Estimates, from a fitted model

compound | ML-estimated minimum direct gap [electronvolts]
Ba2ScY2Cu2S7 2.3
Ga1.52Fe0.48O3 3.5
KSb3Ga2S8 2.5
CdF1.94O0.06 [Fm-3m, no. 225] 7.7
Li2Ga2SeS3 4.0
Tl2Co2S3Se 1.0
Ge3CoP3 [P21, no. 4] 1.1
BiN3 [P63/mmc, no. 194] 2.2
CoGe4P4 1.1
BiMo2SeN3Cl10 2.2
BiSeCl 1.7
TeS2 1.9
SrTmAgSe3 [Cmcm] 2.5
Zn0.95Ba0.05O 3.1
TlSmS2 2.8
GeS0.4Te0.6 0.75
Rb2PtO2 2.8
Mg9BN7 3.1
DyBaCuS3 2.5
Eu3Ag2Ge2O8 2.3
CoBiW2O8 2.4
Sr3Ge2Ag2S8 3.0
Ca3S2Br2 5.0
Ge0.94Sn0.06S 1.5
ScAgSe2 1.8
Ge0.9956S0.59Se0.41 1.4
BaCsAsO4 6.1
Rb2AgTbBr6 4.2
C0.6Ge0.4O2 7.1
MgHoSe3Cu 2.1
Ca6SiO10 5.4